# Approximate values from a learned model for known or invented materials (not simulated directly)

Hf3Sn2S8 (Pbam); ML-r2SCAN+rVV10; mean electron effective mass 0.7 electron masses
ZnBe3Se4 (I-42m), Zn-site Ag; an ML model of the study of a defect (r2SCAN+rVV10, against HSE06's band edges, with one trapped carrier's self-interaction removed) (remark: further charges may be stable); defect's formation energy in mid-gap, under the growth that favours it 0.0 eV
amorphous S12Ga15Te61Se12; an ML model of a learned potential; density 5.2 g/cm³
ScMg3Pd3 (R3m); ML-r²SCAN; shear modulus 31 GPa
InS(010)/V2AlC(0001); ML-r2SCAN+rVV10 (remark: this method failed a lab check); work of separation 3.5 J/m²
crystalline NbAl/ZrO2 interface; ML-r²SCAN (remark: a learned potential made the glass); unrelaxed work of separation 2.8 J/m²
Ta impurity in Al at T = 900 K; ML-r²SCAN; free energy of segregation to grain boundaries -0.3 eV
Sr8Ag2Si (P-3); ML-r²SCAN; plasma frequency 1.5 eV
TiTe2/single-layer MoSSe (S side down) junction; ML-r2SCAN+rVV10 with HSE06 band edges (remark: this method failed a lab check); electron barrier 0.6 eV
non-crystalline Sn0.6Al0.22In0.18O1.8; ML-r2SCAN+rVV10 (remark: a learned potential made the glass); formation energy -2.0 eV/atom
Al3InSiSe4F6 (P-1), (0 1 1)-oriented surface, from the bulk band edges; ML-HSE06; ionization potential 6.4 eV
Ta2NbAu (Fmm2); ML-r²SCAN; bulk modulus 206 GPa